At the ML-r²SCAN+rVV10 level, Fd-3m C(110) on P2/c InTaO4(110) shows an interface dipole potential of 0.8 eV.

According to ML-r²SCAN+rVV10, a hexagonal TaB₂(0001)/tetragonal AlInP₂(100) [zincblende (110)] junction has an interface dipole potential of 0.4 eV.

According to ML-r²SCAN+rVV10, Pnma GeSe(100) on P63mc ZnS(0001)A, fit 2 has an interface dipole potential of -0.4 eV.

At the ML-r²SCAN+rVV10 level, F-43m GaP(110) on I-4 BAsO4(100) shows an interface dipole potential of -0.5 eV.

According to ML-r²SCAN+rVV10, P-4m2 InGaSb2(001) [zincblende (100)] on Fd-3m ZnGa2O4(100), fit 2 has an interface dipole potential of -1.0 eV.

At the ML-r²SCAN+rVV10 level, Pnma LaYO3(100) on R-3m KSmS2(0001) shows an interface dipole potential of 1.4 eV.

According to ML-r²SCAN+rVV10, P63/mmc WS2(0001) on I-4 Cu2ZnSnS4(100) has an interface dipole potential of 0.0 eV.

At the ML-r²SCAN+rVV10 level, Cmce BaB2Se6(001) on P63/mmc BN(0001) shows an interface dipole potential of 0.3 eV.

According to ML-r²SCAN+rVV10, a cubic ZrOS(110)/hexagonal K₃P(101̄1) junction has an interface dipole potential of 2.2 eV.

At the ML-r²SCAN+rVV10 level, Pbcn Mo2C(010) on I4/mmm Na4OI2(001) shows an interface dipole potential of 1.8 eV.

At the ML-r²SCAN+rVV10 level, a cubic SrO(100)/kesterite-type Cu₂ZnSnS₄(001) junction shows an interface dipole potential of -2.3 eV.

According to ML-r²SCAN+rVV10, a tetragonal Pt₂Si(100)/orthorhombic MoO₃(100) junction has an interface dipole potential of -1.4 eV.

At the ML-r²SCAN+rVV10 level, a cubic V₃Si(110)/cubic OsSi(110) junction shows an interface dipole potential of -1.5 eV.

At the ML-r²SCAN+rVV10 level, a monoclinic AlGa₃N₄(010) [wurtzite (11-20)]/cubic InP(110) junction shows an interface dipole potential of -0.1 eV.

At the ML-r²SCAN+rVV10 level, a pyroxene-type BiGaO₃(010)/t-HfO₂(101) junction, lattice match 2 shows an interface dipole potential of -1.1 eV.

According to ML-r²SCAN+rVV10, a rutile-type RuO₂(110)/orthorhombic YCrO₃(001) junction has an interface dipole potential of 1.1 eV.

At the ML-r²SCAN+rVV10 level, a rhombohedral NaRhO₂(0001)/tetragonal LaOF(101) junction shows an interface dipole potential of -0.8 eV.

According to ML-r²SCAN+rVV10, a fcc Ni(100)/monoclinic La₂Si₂O₇(001) junction has an interface dipole potential of 1.1 eV.

According to ML-r²SCAN+rVV10, an orthorhombic ZnSb(100)/tetragonal InGaSb₂(112) [zincblende (110)] junction has an interface dipole potential of 0.2 eV.

According to ML-r²SCAN+rVV10, P4/nmm ZrSiSe(001) on Pnma Sn2S3(001) has an interface dipole potential of 0.0 eV.

According to ML-r²SCAN+rVV10, I4/mmm RbAgO(100) on P63/mmc WS2(0001) has an interface dipole potential of -1.0 eV.

According to ML-r²SCAN+rVV10, a TiO₂(100) [P4₂/mnm]/rhombohedral RbYS₂(101̄4) junction has an interface dipole potential of 1.2 eV.

According to ML-r²SCAN+rVV10, a tetragonal MoSi₂(101)/rhombohedral InSe(0001) junction has an interface dipole potential of 0.4 eV.

At the ML-r²SCAN+rVV10 level, a tetragonal Si₃Ge(210) [diamond structure (310)]/orthorhombic La₂TiO₅(100) junction, lattice match 2 shows an interface dipole potential of 2.4 eV.

At the ML-r²SCAN+rVV10 level, a monoclinic HfO₂(101̄)/orthorhombic FeSe₂(010) junction shows an interface dipole potential of -0.3 eV.

At the ML-r²SCAN+rVV10 level, a L12 VRh₃(110)/tetragonal MnO₂(100) junction shows an interface dipole potential of -2.8 eV.

According to ML-r²SCAN+rVV10, a pyrite-type PtAs₂(110)/monoclinic SrNb₂O₆(010) junction has an interface dipole potential of 0.8 eV.

At the ML-r²SCAN+rVV10 level, a cubic CsF(100)/rhombohedral RbHoSe₂(101̄4) junction shows an interface dipole potential of -2.3 eV.

According to ML-r²SCAN+rVV10, an orthorhombic ScAlN₂(100) [wurtzite (11-20)]/cubic HfO₂(111) junction has an interface dipole potential of -0.8 eV.

According to ML-r²SCAN+rVV10, a NaCl-type LiI(100)/rhombohedral GeSb₂Te₄(0001) junction has an interface dipole potential of 0.0 eV.

According to ML-r²SCAN+rVV10, Fm-3m CaF2(111) on I41/a SrZnF4(101), fit 2 has an interface dipole potential of -0.1 eV.

At the ML-r²SCAN+rVV10 level, a tetragonal CuAl₂(101)/orthorhombic BaNb₂O₆(010) junction shows an interface dipole potential of 1.1 eV.